Estimates for ideal, clean interfaces

Compound & Method & Remark & Result \\
\hline
cubic LaRh2(100)/hexagonal Ru7B3(0001) interface & surrogate r2SCAN+rVV10 & - & separation work 3.67 J/m² \\
P63/mmc PtSb(10-10) on Pca21 CoAsS(120) & surrogate r2SCAN+rVV10 & this method failed a lab check: work of separation & separation work 0.93 J/m² \\
Pm-3m ScPt(110) on Pm-3m Cu3Au(111) & surrogate r2SCAN+rVV10 & - & separation work 2.86 J/m² \\
orthorhombic Zr3AlN(021)/orthorhombic TaNi3(001) interface & surrogate r2SCAN+rVV10 & - & separation work 4.39 J/m² \\
cubic TiN(100)/tetragonal FePt(101) interface & surrogate r2SCAN+rVV10 & - & separation work 1.98 J/m² \\
hexagonal WC(11-20)/rhombohedral RbLaSe2(0001) interface & surrogate r2SCAN+rVV10 & this method failed a lab check: work of separation & separation work 0.32 J/m² \\
trigonal TiTe2(0001)/hexagonal AuSn(0001) interface & surrogate r2SCAN+rVV10 & - & separation work 0.88 J/m² \\
Au(001) deposited on NaTaO3(001) (orthorhombic perovskite structure) & surrogate r2SCAN+rVV10 & this method failed a lab check: a work of adhesion's change between two substrates & ideal work of separation (W_sep) 0.67 J/m² \\
tetragonal Ba2PbO4(001)/loellingite FeAs2(101) interface & surrogate r2SCAN+rVV10 & - & separation work 1.29 J/m² \\
rhombohedral B6P(10-11)/rhombohedral RbSmSe2(10-14) interface & surrogate r2SCAN+rVV10 & - & separation work 1.16 J/m² \\
orthorhombic ZrSi(010)/tetragonal Pb2ZrTiO6(110) [perovskite (100)] interface & surrogate r2SCAN+rVV10 & this method failed a lab check: work of separation & separation work 1.15 J/m² \\
hexagonal WS2(0001)/cubic Cu3TaS4(110) interface & surrogate r2SCAN+rVV10 & - & separation work 0.39 J/m² \\
cubic TmAu(100)/orthorhombic P(010) interface & surrogate r2SCAN+rVV10 & this method failed a lab check: work of separation & separation work 2.21 J/m² \\
Co(0001) deposited on TiSi2(010) (C54 structure) & surrogate r2SCAN+rVV10 & this method has passed no lab check, and failed one on pairs that react & ideal work of separation (W_sep) 3.82 J/m² \\
I-42m Cu2CdSnS4(001) on P42/mnm MgH2(101) & surrogate r2SCAN+rVV10 & - & separation work 0.52 J/m² \\
Pmc21 ScAlN2(110) [wurtzite (10-10)] on Fm-3m Tl2PtCl6(110) & surrogate r2SCAN+rVV10 & - & separation work 0.73 J/m² \\
orthorhombic LaRh(010)/cubic MgAu(100) interface & surrogate r2SCAN+rVV10 & - & separation work 2.09 J/m² \\
cubic NbRuSb(110)/orthorhombic CsS(101) interface & surrogate r2SCAN+rVV10 & - & separation work 1.59 J/m² \\
tetragonal WSi2(001)/TiSi2(010) (Cmcm) interface & surrogate r2SCAN+rVV10 & - & separation work 3.54 J/m² \\
F-43m GaSb(110) on R-3 Ba2BiSbO6(10-14) & surrogate r2SCAN+rVV10 & - & separation work 0.9 J/m² \\
C2/c NdB3O6(10-1) on P4/nmm LaOF(001) & surrogate r2SCAN+rVV10 & - & separation work 1.12 J/m² \\
hexagonal TaS2(0001)/tetragonal Bi2OS2(001) interface & surrogate r2SCAN+rVV10 & this method failed a lab check: work of separation & separation work 0.42 J/m² \\
CsCl-type PrCd(111)/bcc V(111) interface & surrogate r2SCAN+rVV10 & - & separation work 2.9 J/m² \\
monoclinic Pt3Si(11-1)/cubic TmMg(110) interface & surrogate r2SCAN+rVV10 & - & separation work 4.11 J/m² \\